Machine-learning estimates, not calculations

Pm-3n Nb<sub>3</sub>Pt(110)/Pm-3n niobium-tin(100) interface | ML-estimated r2SCAN+rVV10 | work of separation: 4.59 J m⁻²
I4/mmm In(110) on P42/mnm V8N(100) | ML-estimated r2SCAN+rVV10 | work of separation: 2.95 J m⁻²
Pm-3m TmMg(110)/Pnma dicalcium silicide (011) interface | ML-estimated r2SCAN+rVV10 (remark: this method failed a lab check: work of separation) | work of separation: 1.42 J m⁻²
P6/mmm CoSn(20-21)/Fm-3m LaMg<sub>3</sub>(111) interface | ML-estimated r2SCAN+rVV10 | work of separation: 2.47 J m⁻²
P6<sub>3</sub>/mcm Hf<sub>5</sub>Al<sub>3</sub>N(10-10)/Pm-3m MgAg(110) interface | ML-estimated r2SCAN+rVV10 | work of separation: 2.66 J m⁻²
aluminum(001) on top of δ-MoN-structured molybdenum mononitride (10−10) | ML-estimated r2SCAN+rVV10 (remark: this method has passed no lab check, and failed one on pairs that react) | work of separation: 2.36 J m⁻²
R32 nickel subsulfide (10-11)/R-3m LaCuO<sub>2</sub>(01-12) interface | ML-estimated r2SCAN+rVV10 (remark: this method failed a lab check: work of separation) | work of separation: 0.89 J m⁻²
Pnma Ni2Ge(100) on Pnma ZrPtGe(001) | ML-estimated r2SCAN+rVV10 | work of separation: 3.17 J m⁻²
P6/mmm NbAu<sub>2</sub>(10-10)/R-3c tellurium trioxide (01-12) interface | ML-estimated r2SCAN+rVV10 (remark: this method failed a lab check: work of separation) | work of separation: 7.06 J m⁻²
R-3 MgPdF<sub>6</sub>(01-12)/Pmc2<sub>1</sub> AlGaN<sub>2</sub>(010) [wurtzite (10-10)] interface | ML-estimated r2SCAN+rVV10 | work of separation: 1.21 J m⁻²
Fm-3m Cu(111) on Pa-3 PdSb2(111) | ML-estimated r2SCAN+rVV10 | work of separation: 2.25 J m⁻²
Fm-3m lanthanum monosulfide (100)/Pnma neodymium(III) sulfide (101) interface | ML-estimated r2SCAN+rVV10 (remark: this method failed a lab check: work of separation) | work of separation: 0.98 J m⁻²
P6<sub>3</sub>/mmc palladium monotelluride (0001)/I4/m Nb<sub>5</sub>Se<sub>4</sub>(100) interface | ML-estimated r2SCAN+rVV10 | work of separation: 1.23 J m⁻²
Fd-3m YIr<sub>2</sub>(100)/Pm-3n niobium-tin(111) interface | ML-estimated r2SCAN+rVV10 | work of separation: 4.36 J m⁻²
C2/m niobium diarsenide (001)/Pm-3m SrHg(110) interface | ML-estimated r2SCAN+rVV10 | work of separation: 2.07 J m⁻²
P6<sub>3</sub>/mmc cadmium(0001)/P6/mmm yttrium disilicide (10-10) interface | ML-estimated r2SCAN+rVV10 | work of separation: 0.97 J m⁻²